Formula, Symmetry, Method, Formation energy from the elements [eV atom⁻¹]
YWNSeF2, P1, ML-r2SCAN+rVV10, -2.4
Cs6Mg3U2Pa4Se18, "P4/mmm, tetragonal", ML-r2SCAN+rVV10, -1.6
Lu2Zr2O7, "Amm2, orthorhombic", ML-r2SCAN+U, -3.8
Fe2UO6, "P321, trigonal", ML-r2SCAN, -2.3